# Output of a DFT surrogate for possibly hypothetical materials (not simulated directly)

formula & method & remark & n-type barrier height [eV] \\
\hline
monoclinic TaSb2 (20-1) contact on orthorhombic YCuS2 (100) & ML-r2SCAN+rVV10 with HSE06 band edges & this method failed a lab check & 1.24 \\
tetragonal IrO2 (100) contact on orthorhombic InVO4 (001) & ML-r2SCAN+rVV10 with HSE06 band edges & this method failed a lab check & 1.88 \\
cubic NiAl (110) contact on rhombohedral Ga2O3 (0001) & ML-r2SCAN+rVV10 with HSE06 band edges & this method failed a lab check & 0.81 \\
orthorhombic CaAg (010) contact on rhombohedral InSe (0001) & ML-r2SCAN+rVV10 with HSE06 band edges & this method failed a lab check & 0.10 \\